Ba$_{4}$ZnSi$_{3}$ (space group Pmm2, #25), (001) face
functional: ML-r2SCAN
vacuum work function: 1.84 eV

BaAgP (space group P2$_{1}$3, #198)
functional: ML-r2SCAN
incompressibility: 52 GPa

BeAu on ZnTe(001)
functional: ML-r2SCAN
areal energy density of the interface: 0.81 J/m²

Mg$_{2}$Al$_{2}$ZnAg$_{5}$ (space group C2/c, #15)
functional: ML-r2SCAN
E$_{f}$: -0.09 eV atom⁻¹